# Approximate values from a learned model for materials that may not exist (not calculations)

[ML-r2SCAN, quasi-harmonic to first order] AlMoNb2 in P4/mmm, tetragonal: αV/3 at 300 K (r2SCAN) = 6.6 10⁻⁶/K
[ML-HSE06] BaO3Sr2 in Immm, orthorhombic, carbon on the oxygen site (remark: further charges may be stable): ε(+1/0) − Ev = 2.05 eV
[ML-r2SCAN with HSE06 band edges] PtSn4 on top of diamond(100) (remark: this method failed a lab check): Schottky barrier Φn = 4.59 eV
[ML-PBEsol with spin–orbit coupling] CuGa16Sc2Ta5 in P1, triclinic: intrinsic resistivity at 300 K = 39.2 μΩ·cm
[ML-r2SCAN] Zr3SiZn in Cmcm, neutral Zr vacancy, Zr-rich: defect formation enthalpy ΔHf = 3.27 eV
[ML-r2SCAN+rVV10] Na2Hg3S6 in C2, (001) surface: surface energy per unit area = 0.30 J/m^2
[ML-r2SCAN+U] KO4PuRb in Pm, monoclinic: estimated electronic band gap = 1.23 eV
[ML-HSE06] ordered Na0.75Li2.25Cd2SbO6(21-2) surface in P2/m, monoclinic, from the bulk band edges: ionization potential = 6.21 eV
[ML-DD-RSH-CAM] O4SrW in I41/a, tetragonal, interstitial hydrogen (remark: further charges may be stable): ε(0/-1) − Ev = 6.04 eV
[ML-r2SCAN+rVV10] CoSi2(110)/1L-α-In2Se3 (tetrahedral In down) junction: work of separation without relaxation = 0.82 J/m^2
[ML-r2SCAN+rVV10] Na3BP2 in P21/c, temperature: 300: Tr(κL)/3 of the isotopically pure material at 300 K (BTE, r2SCAN functional) = 1.03 W/mK
[ML-r2SCAN] ordered Rb0.25Na0.75MgH3 in Im-3, cubic: ΔEf = -0.27 eV/atom